Predictions of a model fitted to DFT for possibly hypothetical materials.

compound, symmetry, case, functional, remark, result
AuBiPb2S3Se2, "Pnma, #62", -, ML-r2SCAN+rVV10, -, elastic shear modulus 17.9 GPa
Ac2N3Sc, "C2/c, #15", -, ML-r2SCAN, -, ε_inf 7.42
amorphous Si59Al31O10 oxynitride with 25% N, -, -, ML-r2SCAN, a learned potential made the glass, ε_s 6.31
Sr3Hf2O7, Ccce, "(110) surface, from the bulk band edges", ML-HSE06, -, IP 6.51 eV